Sr2Ag2Al3 (space group Amm2), (100) surface plane
functional: ML-DFT-r2SCAN
surface formation energy: 0.79 J/m2